Ir2TiAl (#59) / ML-r2SCAN / D(EF): 0.408 per eV per atom